Estimates for ideal, clean interfaces

β-Ta₂N(10-10)/pyroxene-type BiGaO₃(001) stack
functional: ML-r2SCAN+rVV10
remark: this method failed a lab check: work of separation
W_sep: 2.58 J m-2

B2 TmTl(100)/zinc-blende AgI(110) stack
functional: ML-r2SCAN+rVV10
remark: this method failed a lab check: work of separation
W_sep: 1.82 J m-2

Fm-3m Cu(111) on Fm-3m Li2Se(111)
functional: ML-r2SCAN+rVV10
remark: this method failed a lab check: work of separation
W_sep: 0.71 J m-2

cubic Li₂S(111)/benitoite-type BaTiSi₃O₉(0001) stack
functional: ML-r2SCAN+rVV10
W_sep: 0.72 J m-2